Estimates, from a fitted model

Table. ML-estimated highest optical phonon frequency [wavenumbers].
CdBiTe2I | 160
BaSr(CO3)2 | 1500
SmEuBH8 | 2100
Mg3ZnNb2O9 (P-3c1) | 800
Fe2MoO6 | 850
Zn4Ni | 260
RbGa(NH2)4 | 3300
Yb0.9Pr0.1C6 | 1600
Mg0.85V0.15H2O2 | 3700
YSbO4 | 760
Cd0.1Zn0.9Se | 230
SeAlBi0.92Eu0.08PbO6 | 880
Be3As2H4S10 | 1800
BaNa2V2O7 | 930
AlAg(PSe3)2 | 510
Li12C3Si4 | 820